{"formula": "Mo2B contact on Cd2SeTe (001)", "xc": "ML-r2SCAN meta-GGA", "interface energy E_int [J/m^2]": 1.59}
{"formula": "Nb4N5 on 4H-SiC(000-1)", "xc": "ML-r2SCAN meta-GGA", "interface energy E_int [J/m^2]": 0.79}
{"formula": "WB2 on CdSe(0001)", "xc": "ML-r2SCAN meta-GGA", "interface energy E_int [J/m^2]": 1.56}
{"formula": "HfGa2 on ZnS(110)", "xc": "ML-r2SCAN meta-GGA", "interface energy E_int [J/m^2]": 0.49}
{"formula": "Y3Si5 contact on ZnTe (001)", "xc": "ML-r2SCAN meta-GGA", "interface energy E_int [J/m^2]": -0.03}
{"formula": "Au2Pb contact on 3C-SiC (110)", "xc": "ML-r2SCAN meta-GGA", "interface energy E_int [J/m^2]": 1.96}
{"formula": "ZrRh3 contact on GaP (001)", "xc": "ML-r2SCAN meta-GGA", "interface energy E_int [J/m^2]": -0.15}
{"formula": "Ni4B3 contact on 6H-SiC (000-1)", "xc": "ML-r2SCAN meta-GGA", "interface energy E_int [J/m^2]": 1.68}
{"formula": "Ni2Ga3 contact on Ge (111)", "xc": "ML-r2SCAN meta-GGA", "interface energy E_int [J/m^2]": 0.92}
{"formula": "ZrB2 contact on Ga2AsP (001)", "xc": "ML-r2SCAN meta-GGA", "interface energy E_int [J/m^2]": 1.42}
{"formula": "Pt2Te3 contact on c-BN (001)", "xc": "ML-r2SCAN meta-GGA", "interface energy E_int [J/m^2]": 4.70}
{"formula": "CaSi contact on 4H-SiC (000-1)", "xc": "ML-r2SCAN meta-GGA", "interface energy E_int [J/m^2]": 1.82}
{"formula": "BePd contact on AlGaSb2 (001)", "xc": "ML-r2SCAN meta-GGA", "interface energy E_int [J/m^2]": 0.48}
{"formula": "Ru2Si contact on InGaP2 (001)", "xc": "ML-r2SCAN meta-GGA", "interface energy E_int [J/m^2]": 0.64}
{"formula": "Sb contact on ZnSe (110)", "xc": "ML-r2SCAN meta-GGA", "interface energy E_int [J/m^2]": 0.64}
{"formula": "TiZn2 contact on InAlAs2 (001)", "xc": "ML-r2SCAN meta-GGA", "interface energy E_int [J/m^2]": 0.48}